Approximate values from a learned model for possibly hypothetical materials.

crystal & space group & system & method & remark & result \\
\hline
CuNi₆Fe & P6̄m2, no. 187 & (303̄1) facet & ML-r2SCAN meta-GGA & - & electron work function 4.7 eV \\
orthorhombic BaBr₂(001)/hexagonal BaAgSb(0001) interface & - & - & ML-r²SCAN+rVV10 with HSE06 band edges & - & VBO (BaBr₂ − BaAgSb) -4.1 eV \\
KGdSiO4 & P4/mnc & O vacancy & ML-HSE06 hybrid DFT & further charges may be stable & ε(0/+1) − Ev 3.4 eV \\
Zr3Co8Rh & R3m & Rh and Zr on each other's sites, charge: 0 & ML-r2SCAN meta-GGA & - & swap energy ΔE_swap for two nearby atoms 0.5 eV \\
film of TaNi₂ on CdZnTe₂(001) & - & - & ML-r2SCAN meta-GGA & - & interface energy E_int 1.2 J/m^2 \\
film of ScAg on 3C-SiC(100) & - & - & ML-r²SCAN with HSE06 band edges & this method failed a lab check & n-SBH 0.2 eV \\
Zn₂BeSi₃As₆ & Fddd, no. 70 & (111) facet & ML-r²SCAN+rVV10 & - & surface energy 0.9 J/m^2 \\
B₂AsP & P4̄m2, no. 115 & - & ML-r²SCAN+rVV10 & - & hole effective mass 0.3 m₀ \\
trigonal SiO₂(101̄0)/tetragonal CsN₃(101) interface, coincidence cell 2 & - & - & ML-r²SCAN+rVV10 with HSE06 band edges & - & VBO (SiO₂ − CsN₃) -2.6 eV \\
ZrCa₆O₈ & Fm3̄m, no. 225 & - & ML-r²SCANh & - & electronic part of the relative permittivity (εel) 3.3 \\
amorphous Ge₁₁Se₄₈Te₄₁ & - & - & ML-r²SCAN with HSE06's shift & a learned potential made the glass; this method failed a lab check & estimated E_Tauc 0.9 eV \\
Ga2PoS4 & I4/m & - & ML-r2SCAN meta-GGA & - & hole effective mass 1.4 m₀ \\
CaSr3Si2 & Pmc21 & at 300 K & ML-r2SCAN meta-GGA & - & isotopically pure lattice thermal conductivity 1.4 W/m·K \\
Cd4TeS3 & Pmm2 & Te on Cd's site & ML-r²SCAN+rVV10 with HSE06 band edges & further charges may be stable & ε(0/+1) − Ev 0.5 eV \\
ZnNb₃Zr₃Mg₂N₁₁ & Cm, no. 8 & - & ML-r2SCAN meta-GGA & - & shear modulus G 93 GPa \\
LaOS & Cmce, no. 64 & - & ML-HSE06 hybrid DFT & - & estimated band gap 2.4 eV \\
Mg₅Se₄S & R3m, no. 160 & S vacancy (V_S), growth conditions giving the lowest defect formation energy & ML-r²SCAN with HSE06 band edges & further charges may be stable & defect formation energy at mid-gap 1.0 eV \\
NaAcN2H2 & Imm2 & - & ML-r2SCAN meta-GGA & - & estimated band gap 2.0 eV \\
a-Hf₀.₈Al₀.₂O₁.₉/InP interface & - & - & ML-r²SCAN with hybrid band edges & a learned potential made the glass; this method failed a lab check & conduction band offset (Hf₀.₈Al₀.₂O₁.₉ minus InP) 2.8 eV \\
Al₀.₈₇₅Ga₀.₁₂₅P₀.₈₁₂₅Sb₀.₁₈₇₅/In₀.₁₈₇₅Al₀.₁₂₅Ga₀.₆₈₇₅As₀.₀₆₂₅P₀.₉₃₇₅ on a (110) GaP substrate & - & - & ML-HSE06 with spin–orbit coupling & this method failed a lab check & CBO (In₀.₁₈₇₅Al₀.₁₂₅Ga₀.₆₈₇₅As₀.₀₆₂₅P₀.₉₃₇₅ − Al₀.₈₇₅Ga₀.₁₂₅P₀.₈₁₂₅Sb₀.₁₈₇₅) 0.5 eV \\
W in Pt at 800 K & - & - & ML-r2SCAN meta-GGA & - & GB segregation free energy 0.0 eV \\
InMg₃Ba₁₂O₄ & Pm3̄m, no. 221 & - & ML-r²SCAN+rVV10 & - & K0 30 GPa \\
film of Sc₃FeC₄ on GaN(0001) & - & - & ML-r2SCAN meta-GGA & - & interface energy E_int 0.1 J/m^2 \\
amorphous Zr₀.₅₄Nb₀.₂₁Ti₀.₁₅Hf₀.₁O₂.₁₀₅ & - & - & ML-r²SCAN+rVV10 & a learned potential made the glass & dens. 5.5 g/cm3 \\
platinum diarsenide & Pa3̄, no. 205 & S-on-As substitution (S_As) & ML-r²SCAN with HSE06 band edges & further charges may be stable & ε(0/+1) − Ev 0.6 eV \\
amorphous Ge21S59Se20 & - & - & ML-r²SCAN+rVV10 & a learned potential made the glass & dens. 2.9 g/cm3 \\
tripotassium orthovanadate & P6₃, no. 173 & (101̄0) facet, from the bulk band edges & ML-r2SCAN meta-GGA & - & E_vac − E_VBM 4.5 eV \\
IrLa₄Se₂S & P2/m, no. 10 & - & ML-r²SCAN+rVV10 & - & K0 72 GPa \\
Mo5TeO18 & P-3 & - & ML-r²SCAN+U & without LO-TO splitting & highest optical phonon frequency at Γ 1040 cm^-1 \\
CuAu(101) in contact with BaO-terminated BaZrO₃(001) (cubic perovskite structure) & - & - & ML-r²SCAN+rVV10 with HSE06 band edges & - & n-SBH 2.3 eV \\
HfB2 on AlN(0001) & - & - & ML-r²SCAN with HSE06 band edges & this method failed a lab check & n-SBH 3.4 eV \\
double perovskite NbTmBa₂O₆ & - & W-on-Nb substitution (W_Nb) & ML-r²SCAN with HSE06 band edges & further charges may be stable; 4f levels left out & ε(−1/0) − Ev 4.2 eV \\